{"compound": "Hf2TiTe4W2O18", "space_group": "P-1", "method": "ML-r²SCAN+U and HSE06", "static k value": 21}